Estimated by a model fitted to DFT

[ML-predicted HSE] wurtzite BeO [P63mc], B on Be's site next to P on O's site (remark: shallow levels aren't counted): transition level below conduction band (+4/+3) = 8.55 eV